Estimates, from a fitted model

Columns: ML-estimated band gap [eV]; ML-estimated high-frequency dielectric constant; ML-estimated enthalpy of formation [eV/atom]; ML-estimated Debye temperature θ_D [kelvins]
NaAsSe = 1.8 6.5 -0.68 200
Ho0.95Dy0.05P4HO12 = 7.8 2.6 -2.6 420
Ga1.91Sn0.09O3 = 4.9 3.6 -2.2 540
GeO1.85Te0.15 = 3.6 3.3 -1.8 350
Y0.6Nd0.4ScO3 = 5.6 4.3 -3.9 560
Zr0.4Ta1.6N3.03Se0.12 = 1.4 12 -1.2 480
ZrHg3O2Cl6 = 3.3 3.7 -1.4 140
Al2FeSe4 = 1.9 6.0 -0.9 250